{"formula": "CaY2SiN4", "sg": "Cmcm", "xc": "ML-HSE", "estimated bandgap energy [eV]": 2.0}
{"formula": "PtVSbS6", "sg": "P2/m", "xc": "ML-HSE", "estimated bandgap energy [eV]": 1.0}